Estimated by a model fitted to DFT

SnO2(100)/RuSi(110) interface / ML-estimated r2SCAN+rVV10 / work of separation: 2.54 J/m²